Machine-learning estimates for known or invented materials (not first-principles results).

Task: estimate the ML-r2SCAN with HSE06's shift result for amorphous Mg80Ta20 oxide (remark: a learned potential made the glass; this method failed a lab check).
Answer: estimated Eg (Tauc) 5.01 eV

Q: What does ML-DFT-HSE06 give for AgGaCr4Se8 in F-43m?
A: The estimated VBM–CBM gap is 0.70 eV.

Task: estimate the ML-r2SCAN+rVV10 with HSE06 band edges result for interstitial hydrogen (H_i) in P in Cmce (remark: further charges may be stable).
Answer: (+/0) level relative to the valence band maximum 0.19 eV

Task: estimate the ML-HSE06 + spin-orbit coupling result for In0.0625Al0.9375As0.3125Sb0.6875/In0.125Al0.625Ga0.25As0.625Sb0.375 on InP(001) (remark: this method failed a lab check).
Answer: conduction band lineup (In0.125Al0.625Ga0.25As0.625Sb0.375 measured from In0.0625Al0.9375As0.3125Sb0.6875) 0.02 eV

Q: What does ML-r2SCAN+rVV10 give for CdAl2Te3S in P1 (remark: without LO-TO splitting)?
A: The highest phonon wavenumber at q = 0 (without LO–TO splitting) is 404 cm-1.

Q: What does ML-DFT-r2SCAN give for an YAgTe2(012) slab in P212121 (from the bulk band edges)?
A: The IP is 5.22 eV.

Task: estimate the ML-DFT-r2SCAN result for AlV4B3O16 in P21/c.
Answer: bulk modulus B0 51.7 GPa

Task: estimate the ML-r2SCAN+rVV10 with HSE06 band edges result for the TiS3 monolayer/RuAl(110) interface (remark: this method failed a lab check).
Answer: n-type barrier height 0.04 eV

Q: What does ML-DFT-r2SCAN give for Lu3Os on amorphous ZrO2 with 2 O/nm² between them (remark: a learned potential made the glass)?
A: The work of adhesion Wad for rigid separation is 4.58 J m⁻².

Q: What does ML-r2SCAN+rVV10 give for Ca4As2Se in I-42d?
A: The bulk modulus B0 is 48.3 GPa.

Task: estimate the ML-DFT-HSE06 result for a fluorine substitutional on selenium (F_Se) in BaIn2Se6 in Cmce (remark: further charges may be stable).
Answer: (+/0) level relative to the valence band maximum 0.76 eV

Q: What does an ML model of a dielectric-dependent hybrid + spin-orbit coupling give for Sr0.5Ca0.5TiO3/KTaO3 on LaInO3(001) (remark: this method failed a lab check)?
A: The conduction band lineup (KTaO3 measured from Sr0.5Ca0.5TiO3) is -0.04 eV.

Task: estimate the ML-r2SCAN with HSE06's shift result for Ge47Te4Se49 glass (remark: a learned potential made the glass; this method failed a lab check).
Answer: estimated Eg (Tauc) 0.91 eV

Task: estimate the ML-r2SCAN with hybrid band edges result for a MoS2 monolayer channel with an amorphous Al0.5Zr0.5O1.5N0.17 dielectric (remark: a learned potential made the glass; this method failed a lab check).
Answer: conduction band lineup (Al0.5Zr0.5O1.5N0.17 measured from MoS2) 1.94 eV

Task: estimate the ML-DFT-r2SCAN result for Ti9GeTe15 in P3m1.
Answer: estimated VBM–CBM gap 0.00 eV

Task: estimate the ML-HSE06 + spin-orbit coupling result for the Ga0.6875In0.3125Sb/In0.0625Al0.625Ga0.3125Sb interface, coherently strained to (001)-oriented InAs (remark: this method failed a lab check).
Answer: valence band lineup (In0.3125Ga0.6875Sb measured from In0.0625Al0.625Ga0.3125Sb) 0.35 eV